{"formula": "Y5AsTe4(01-12) slab", "sg": "R-3m, No. 166", "xc": "ML-RPBE", "adsorption energy of H by RPBE [eV]": -0.53}